Surrogate-model predictions for possibly hypothetical materials (not calculations)

compound  theory  remark  effective work function [eV]
film of SrTi on a-HfO₂, with 4.5 O/nm² at the interface  ML-r²SCAN  a learned potential made the glass; this method failed a lab check  3.29